Estimates for ideal, clean interfaces

Calculations on cubic CdF2(110) grown on spinel MgSc2S4(110) with ML-r2SCAN+rVV10 yield a separation work of 1.07 J/m^2.